A fitted model's guesses:

We ran ML-r²SCAN on the (111) surface of YAu2Al2 (P4/nmm) and found that its work function is 4.1 eV. We ran ML-r²SCAN on Na3Li3Al6Te4Se8 (#16) and found that its bulk modulus is 31 GPa. When Ni(001) bonded to andalusite-type Al2SiO5(101) is calculated with ML-r2SCAN+rVV10 (remark: this method failed a lab check), the work of separation is 1.1 J/m². We ran ML-r²SCAN on the (201) face of Sc4Ru3Si (#123) and found that its adsorption energy of H by r2SCAN is -1.2 eV. When La3CoInTe7 (P63) is calculated with ML-r²SCAN, the hole mass is 1.7 m_e. We ran ML-r2SCAN+rVV10 with HSE06 band edges on single-layer ZrS2 in contact with Ir(111) (remark: this method failed a lab check) and found that its electron barrier is 0.7 eV. When the (100) face of Bi3In5Te12 (#12) (from the bulk band edges) is calculated with ML-HSE06, the ionization potential is 5.5 eV. We ran ML-HSE06 with spin–orbit coupling on ZnxCd1−xSe (x = 0.4375)/Zn0.625Mg0.375Se0.75Te0.25, (001) orientation, at the in-plane lattice constant of Zn0.625Cd0.375Se (remark: this method failed a lab check) and found that its electron barrier from the first layer into the second is 0.7 eV. We ran ML-r²SCAN on the (001) surface of PtGeAs (P21/c) and found that its work function is 4.9 eV. When Y3AgO6 (#2) is calculated with ML-r²SCAN (remark: without LO-TO splitting), the top optical phonon is 617 cm⁻¹. We ran ML-HSE06 on the (001) face of Cu3NbO4 (#13) (from the bulk band edges) and found that its ionization potential is 6.1 eV. We ran ML-r2SCAN+rVV10 with HSE06 band edges on the IrO2(110)/GaBO3(10-11) interface (remark: this method failed a lab check) and found that its electron barrier is 3.4 eV.